Machine-learning estimates, not calculations

Within ML-DFT-HSE06, the (Cl_{O} + Mg_{Ce}) complex in cubic CeO2 is found to have an E_bind for EF = Ev + Eg/2 (positive means attraction) of 1.36 eV.
A complex of a zirconium atom occupying an indium lattice site and a vanadium interstitial in bixbyite In2O3 was studied in estimated DFT-HSE06, where its E_bind for (Zr_{In}–vanadium_{i})^{2+} from Zr_{In}^{1+} + vanadium_{i}^{1+} (positive means attraction) equals -0.34 eV.
Within estimated DFT-HSE06, Ge on Si's site next to a vacancy of C in 3C-SiC (F-43m) (remark: shallow levels aren't counted) is found to have a (2+/1+) level relative to the valence band maximum of 1.7 eV.
The (C_{O} + Cl_{i}) complex in theta-Al2O3 was studied in surrogate DFT-HSE06 (remark: shallow levels aren't counted), where its (5+/4+) level relative to the valence band maximum equals 0.22 eV.